Estimates, from a fitted model

compound | ML-estimated c lattice parameter [Å]
Sn0.7Sb0.3Au (space group P63/mmc, hexagonal) 8.89
Tb2Mg3Cu9P7 (space group P-6, hexagonal) 3.668
SrNa2Mg(VO4)2 (space group P-3, trigonal) 6.63
YSi6Ru4 (space group I-42m, tetragonal) 8.65
Al3Co0.9Ir1.1 (space group P-3m1) 7.56
Tb2Ti2Se2O5 (space group I4/mmm) 21.70
As2ErPd (space group P4/nmm, tetragonal) 9.47
SmSeCl (space group P4/nmm) 7.93
Ir0.94Co0.06O2 (space group P42/mnm) 3.910
Nb2H15C6N3O (space group P-3, trigonal) 7.72
Li2BaSiS4 (space group I-42m, tetragonal) 8.18
MgGaSiF (space group P3m1, trigonal) 10.44
La1.4Sr0.8Ca0.8Mn0.4Cu1.6O7 (space group I4/mmm, tetragonal) 16.80
Sr3CoIr2O9 (space group P63/mmc, hexagonal) 11.92
Ca5Co15B4 (space group P63/mmc) 10.87
Pt4MoC4 (space group I4/m, tetragonal) 4.963
B3Ni (space group P63/mmc, hexagonal) 8.92
Rb4Na6S5 (space group P31m, trigonal) 6.34
HoAl4Ir2 (space group P4/ncc, tetragonal) 7.58
ErFe3Co4O12 (space group R32, rhombohedral) 13.36
AsPd5Sn (space group P4/mmm, tetragonal) 7.40
CaMg2P2 (space group P-3m1, trigonal) 6.70
Tb0.5La0.5RhIn5 (space group P4/mmm, tetragonal) 8.96
Li3GaO2 (space group P42/mnm, tetragonal) 6.17
Sr1.8Ba0.2FeCoO5.89 (space group I4/m, tetragonal) 8.08
GdMgSn (space group I4/mmm, tetragonal) 7.17
HoNiB4 (space group P6/mmm) 5.86
FeTi6Sb2 (space group P-62m) 2.961
AgLuS2 (space group R-3m, rhombohedral) 13.53
HRhO2 (space group R-3m) 13.13
KTlTe (space group P4/nmm, tetragonal) 9.66
Eu5Ni19P12 (space group P-62m, hexagonal) 4.114